Machine-learning estimates, not calculations

wurtzite AlN in P63mc, Fe on Al's site next to Mg on Al's site by surrogate DFT-HSE06 → E_bind (p-type limit, EF = Ev, isolated defects minus complex) 0.25 eV
cubic Sc2O3, fluorine at the oxygen position adjacent to rhenium at the scandium position by ML-DFT-HSE06 → E_bind ((F_O-Re_Sc)^0 from F_O^+ + Re_Sc^-, isolated defects minus complex) 0.56 eV
β-Si3N4, iron interstitial defect adjacent to a hydrogen interstitial defect by ML-predicted DFT-HSE06 → E_bind ((Fe_i-H_i)^2+ from Fe_i^+ + H_i^+, isolated defects minus complex) -0.57 eV
GaN, iron at the gallium position adjacent to zirconium at the gallium position by ML-estimated DFT-HSE06 → E_bind (EF = Ev + Eg/2, isolated defects minus complex) 0.09 eV
GaP, zirconium at the gallium position adjacent to a nitrogen interstitial defect by estimated DFT-HSE06 → E_bind ((Zr_Ga-N_i)^0 from Zr_Ga^+ + N_i^-, isolated defects minus complex) 1.2 eV
GaAs, boron at the gallium position adjacent to a beryllium interstitial defect by surrogate DFT-HSE06 → E_bind ((B_Ga-Be_i)^2+ from B_Ga^0 + Be_i^2+, isolated defects minus complex) 0.14 eV
4H-SiC in P63mc, Sb on C's site next to interstitial C by estimated DFT-HSE06 → E_bind ((Sb_C-C_i)^0 from Sb_C^+ + C_i^-, isolated defects minus complex) 0.91 eV
α-quartz SiO2 in P3_221, trigonal, sodium interstitial defect adjacent to the oxygen self-interstitial by surrogate DFT-HSE06 → E_bind ((Na_i-O_i)^+ from Na_i^+ + O_i^0, isolated defects minus complex) 0.22 eV